Ge on the N site in monoclinic Zn(N3)2 (space group No. 14) was studied in ML-HSE06 (remark: further charges may be stable), where its transition level ε(+/0) measured from the VBM equals 1.8 eV.
The (0001) surface of MnSiF6 (space group R-3) (from the bulk band edges) was studied in ML-HSE06, where its valence band maximum below the vacuum level equals 9.6 eV.
TlRaPrWO6 (space group F-43m) was studied in ML-G0W0 with spin-orbit coupling (remark: 4f levels left out), where its estimated band gap equals 3.2 eV.
GaAs/In0.4375Al0.375Ga0.1875As, coherently strained to (001)-oriented GaAs0.875Sb0.125 was studied in ML-HSE06+SOC (remark: this method failed a lab check), where its ΔE_v (GaAs relative to In0.4375Al0.375Ga0.1875As) equals 0.1 eV.
Within ML-r2SCAN+rVV10, rhombohedral CsTlB2Cl8 (space group No. 148) is found to have a m_e* of 1.6 m_e.
Within ML-HSE06, monoclinic Ge5S4O (space group No. 12) is found to have an estimated band gap of 0.0 eV.
Within ML-r2SCAN+rVV10 with HSE06 band edges, W(110) on SrMoO4(112) (scheelite structure) is found to have an electron Schottky barrier of 0.8 eV.
Within ML-r2SCAN, amorphous SiO2–SrO–ZrO2–Al2O3 (61.9 mol% SiO2, 21.6 mol% SrO, 13.4 mol% ZrO2, 3.1 mol% Al2O3) (remark: a learned potential made the glass) is found to have a static dielectric constant of 8.
monoclinic MnGa3H3O5F4 (space group No. 6) was studied in ML-r2SCAN+U, where its valence-band hole effective mass equals 11 m_e.
hexagonal LiIn3B2 (space group No. 191) was studied in ML-r2SCAN (remark: without LO-TO splitting), where its highest phonon wavenumber at q = 0 (without LO–TO splitting) equals 728 cm-1.
Within ML-HSE06+SOC, ZnxCd1−xSe (x = 0.375)/Al0.625Ga0.375As0.375Sb0.625, coherently strained to (001)-oriented InP (remark: this method failed a lab check) is found to have a ΔE_c (Al0.625Ga0.375As0.375Sb0.625 relative to Zn0.375Cd0.625Se) of 1.0 eV.
Within ML-r2SCAN with HSE06's shift, amorphous Si0.79Ca0.15Y0.06O1.51N0.21 (remark: a learned potential made the glass; this method failed a lab check) is found to have an estimated Tauc band gap of 5.9 eV.
Within ML-r2SCAN, hexagonal Ti2FrO (space group No. 194) is found to have an E_f of -1.1 eV/atom.
MgRh2O4 (space group C2/c) (temperature: 300) was studied in ML-r2SCAN, where its isotope-pure κ_ph at T = 300 K, averaged over directions (BTE, r2SCAN) equals 26 W/(m·K).
amorphous HfO2–Nb2O5 (77.3 mol% HfO2, 22.7 mol% Nb2O5) was studied in ML-r2SCAN+rVV10 (remark: a learned potential made the glass), where its ΔE_form equals -3.4 eV/atom.
amorphous Sb41Zn4Se33Te22 was studied in ML-r2SCAN+rVV10 (remark: a learned potential made the glass), where its ΔE_form equals -0.1 eV/atom.